Surrogate-model predictions

When mobile interstitial As with charge +1 in InGaZnO4 (P2/m) (ordered crystalline) is calculated with surrogate r2SCAN, the diffusion barrier is 0.85 eV.
When B on Hf's site next to Lu on Hf's site in monoclinic HfO2 (P21/c) is calculated with ML-predicted HSE06, the pair binding energy (B_Hf(-2) + Lu_Hf(-1) → B_Hf–Lu_Hf(-3)) is -0.14 eV.
When arsenic at a germanium site paired with tin replacing a germanium atom in rutile GeO2 (P42/mnm) is calculated with ML-estimated HSE06, the binding energy with pair and constituents neutral is 0.03 eV.
When the Ti_C-V_C pair with charge +1 in 3C-SiC is calculated with ML-predicted r2SCAN, the migration enthalpy is 4.85 eV.
When a Ga atom occupying a Zr site beside a C atom occupying a Zr site in monoclinic ZrO2 is calculated with surrogate HSE06 (remark: shallow levels aren't counted), the ε(-1/-3) above the valence band maximum is 4.34 eV.
We ran surrogate HSE06 on Se substituting P and migrating via a P vacancy in charge state 0 in zinc-blende GaP and found that its kinetic barrier to long-range diffusion is 2.9 eV.
We ran ML-estimated HSE06 on tin at a gallium site beside a silver atom occupying a gallium site in β-Ga2O3 and found that its binding energy with pair and constituents neutral is 3.14 eV.
We ran ML-estimated HSE06 on interstitial Mn atoms carrying total charge +2 in SiGe (ordered zinc-blende) and found that its rate-limiting migration barrier is 0.77 eV.
We ran ML-HSE06 on a single K atom replacing Al with F occupying one O site as its nearest neighbour in α-Al2O3 (R-3c) and found that its pair binding energy (F_O(+1) + K_Al(0) → F_O–K_Al(+1)) is 1.18 eV.
When interstitial K and an extra Cr atom between lattice sites side by side in zinc-blende CdTe (F-43m) is calculated with surrogate HSE06 (remark: shallow levels aren't counted), the transition level above valence band (+3/+2) is 0.08 eV.
We ran ML-HSE06 on a defect pair of Ge at the Al position and a vanadium interstitial defect in 2H-AlN and found that its binding energy of the complex for ($\mathrm{Ge_{Al}}$-$\mathrm{vanadium_{i}}$)$^{•••}$ from $\mathrm{Ge_{Al}}^{•}$ + $\mathrm{vanadium_{i}}^{••}$ (isolated defects minus complex) is -1.1 eV.
We ran surrogate HSE06 on the nearest-neighbour configuration of the O-on-N substitution and a single Na interstitial in hexagonal GaN and found that its binding energy (positive if they attract) (O_N(+1) + Na_i(+1) → O_N–Na_i(+2)) is -0.53 eV.